{"formula": "dysprosium oxysulfate (Dy₂O₂(SO₄))", "sg": "C2/c", "xc": "ML-r2SCAN", "ε(0)": 13}